Surrogate-model predictions

corundum alumina, interstitial tungsten diffusion, 4+ charge state; estimated r²SCAN; migration barrier 3.68 eV
MoS2 (P63/mmc), Cl migration by the interstitial mechanism, bulk 2H, charge -1; ML-predicted HSE; migration barrier 1.02 eV
bixbyite scandium oxide, diffusion of the B<sub>Sc</sub>-v<sub>Sc</sub> complex, 3- charge state; estimated HSE; migration barrier 1.96 eV
Ir (Fm-3m), Bi migration by the vacancy mechanism, fcc, on Ir's site, paired with a vacancy of Ir; ML-estimated r²SCAN; migration barrier 2.67 eV
orthorhombic disilicon dinitride oxide, interstitial iodine diffusion, 3+ charge state; estimated HSE; migration barrier 1.27 eV
ZnS (F-43m), Zr migration by the vacancy mechanism, zinc-blende, on Zn's site, paired with a vacancy of Zn, charge 0; ML-predicted r²SCAN; migration barrier 1.57 eV
rock salt magnesium oxide, interstitial tin diffusion, neutral charge state; estimated r²SCAN; migration barrier 0.66 eV
rhombohedral yttrium oxyfluoride, interstitial ruthenium diffusion, 2+ charge state; surrogate HSE; migration barrier 2.19 eV
wurtzite aluminum nitride, interstitial silver diffusion, neutral charge state; estimated r²SCAN; migration barrier 0.69 eV
rock salt zirconium nitride, diffusion of the Cu<sub>N</sub>-v<sub>N</sub> complex; ML-estimated r²SCAN; migration barrier 3.61 eV
WC-type tantalum nitride, diffusion of the Na<sub>N</sub>-v<sub>N</sub> complex; surrogate r²SCAN; migration barrier 4.38 eV
bulk 2H-tungsten diselenide, interstitial zirconium diffusion, 4+ charge state; ML-estimated r²SCAN; migration barrier 1.66 eV
rhombohedral lithium tantalate, interstitial gold diffusion, 1+ charge state; estimated r²SCAN; migration barrier 1.26 eV
monoclinic hafnium oxide, interstitial tungsten diffusion, neutral charge state; surrogate r²SCAN; migration barrier 2.84 eV
zinc blende ZnSe, diffusion of the Hf<sub>Zn</sub>-v<sub>Zn</sub> complex, 1- charge state; ML-estimated r²SCAN; migration barrier 1.66 eV
4H-silicon carbide, diffusion of the W<sub>C</sub>-v<sub>C</sub> complex, 1+ charge state; surrogate HSE; migration barrier 4.82 eV
rutile titanium dioxide, interstitial selenium diffusion, 2+ charge state; ML-predicted r²SCAN; migration barrier 0.96 eV
ordered zinc blende Si<sub>0.5</sub>Ge<sub>0.5</sub>, interstitial vanadium diffusion, neutral charge state; ML-r²SCAN; migration barrier 1.44 eV
monoclinic zirconia, diffusion of the Al<sub>Zr</sub>-v<sub>Zr</sub> complex, 5- charge state; estimated HSE; migration barrier 2.62 eV
ordered ferroelectric Hf<sub>0.5</sub>Zr<sub>0.5</sub>O<sub>2</sub>, interstitial tellurium diffusion, 2+ charge state; ML-estimated r²SCAN; migration barrier 1.63 eV
Y3Al5O12 (Ia-3d), Te migration by the vacancy mechanism, garnet, on O's site, paired with a vacancy of O, charge 0; estimated r²SCAN; migration barrier 3.86 eV
rutile tin dioxide, interstitial tungsten diffusion, 4+ charge state; estimated r²SCAN; migration barrier 1.55 eV
cuprite cuprous oxide, interstitial aluminum diffusion, 3+ charge state; surrogate r²SCAN; migration barrier 0.74 eV
wurtzite beryllium oxide, diffusion of the Ti<sub>Be</sub>-v<sub>Be</sub> complex, 2- charge state; surrogate r²SCAN; migration barrier 2.42 eV
zinc blende indium phosphide, interstitial hydrogen diffusion, 1- charge state; ML-predicted r²SCAN; migration barrier 1.09 eV
GaP (F-43m), S migration by the interstitial mechanism, zinc-blende, charge +2; ML-r²SCAN; migration barrier 1.37 eV
zinc blende gallium arsenide, diffusion of the Cd<sub>Ga</sub>-v<sub>Ga</sub> complex, 4- charge state; surrogate r²SCAN; migration barrier 2.05 eV
fluorite-type nickel disilicide, diffusion of the Ga<sub>Ni</sub>-v<sub>Ni</sub> complex; ML-r²SCAN; migration barrier 3.39 eV
zinc blende aluminum arsenide, diffusion of the Ga<sub>As</sub>-v<sub>As</sub> complex, 1+ charge state; surrogate HSE; migration barrier 2.5 eV
TaC (Fm-3m), Mg migration by the vacancy mechanism, rock-salt, on Ta's site, paired with a vacancy of Ta; ML-r²SCAN; migration barrier 4.78 eV
bcc tantalum, diffusion of the B<sub>Ta</sub>-v<sub>Ta</sub> complex; ML-estimated r²SCAN; migration barrier 1.23 eV
rutile germanium dioxide, interstitial beryllium diffusion, 2+ charge state; surrogate HSE; migration barrier 0.65 eV